Rough figures, taken from calculations and perturbed at random.

With the approximate r2SCAN+rVV10 functional, the unrelaxed work of separation W_sep for the Rh(100)/1L-SnSe contact (remark: the sheet didn't stay whole) works out to about 3.4 J/m^2.
Approximate HSE06+SOC puts the E_seg relative to the bulk for B for Si in plane 3 (site 2, with 4 Si as neighbours) at a contact of amorphous Ti0.50Si0.50 on Si, sample 10 at about -0.53 eV.
With approximate r2SCAN+rVV10, the interface separation energy for a film of Pb(111) on corundum-structured Al2O3(0001) (remark: this method failed a lab check: a work of adhesion's change between two substrates) is 0.49 J/m^2.
The (+/-) level's depth below the conduction band minimum that approximate HSE06 assigns to Si on C's site next to interstitial H in 4H-SiC (P63mc) is about 1.45 eV.
Evaluating the VBO (film relative to the substrate) for tetragonal CuPN2(101) on cubic BP(100) with approximate r2SCAN+rVV10 with HSE06 band edges gives -0.29 eV.
For Pnnm RuAs2(001) on P6322 SrTa4O11(10-12), the CBO (film relative to the substrate) at the approximate r2SCAN+rVV10 with HSE06 band edges level of theory is about -1.1 eV.
The approximate r²SCAN number for the E(solute at interface) − E(solute in bulk GaN) of manganese sitting on aluminum or gallium sites where the AlN layer meets the underlying GaN(0001) (2.85×10¹⁴ per cm²) (remark: a nearly equal site gives another shift) is about -0.02 eV.
Within the approximate r²SCAN approximation, the metastable (2+/+) level relative to the valence band maximum for the O_i–O_i center in ferroelectric orthorhombic HfO2 takes the value 0.47 eV.
The approximate r²SCAN E(solute at interface) − E(solute in bulk In0.5Ga0.5P) for an interfacial Cd impurity occupying the Al, Ga or In site in the In0.5Al0.5P-on-In0.5Ga0.5P(001) heterostructure (1.55×10¹⁴ per cm²) is about -0.01 eV.
For the Ga-on-Si defect in atomic layer 5 (site 3, next to 4 Si atoms) of the Si/amorphous Ti0.50Si0.50 junction, wide sample 3, approximate HSE06 (Ansatz, unrelaxed) gives the E_seg relative to the bulk as -1.0 eV.
If approximate HSE06 is used for the In0.5Ga0.5P/GaAs(001) interface, the resulting CBO (In0.5Ga0.5P relative to GaAs) is about 0.08 eV.
The predicted unrelaxed work of separation for a crystalline Cr gate on amorphous ZrO2, with 7 O/nm² at the interface (remark: a learned potential made the glass), using approximate r²SCAN, is 2.8 J/m^2.
With approximate r2SCAN+rVV10 with HSE06 band edges, the CBO (film relative to the substrate) for orthorhombic Sb2S3(100) on cubic BeTe(110) is about -1.82 eV.
The vacancy–solute binding energy (positive values indicate attraction) that approximate r²SCAN assigns to the silicon–vacancy pair moving on the ruthenium sublattice in hcp Ru is about 0.33 eV.
[approximate HSE06] The binding energy (Fermi level at the valence band maximum, positive means attraction) for Ga on Mg's site next to Sc on Mg's site in MgO (Fm-3m) is -0.31 eV.
Going by approximate r²SCAN, the Q (diffusion) for the indium–vacancy pair moving on the copper sublattice in fcc Cu should be 1.3 eV.
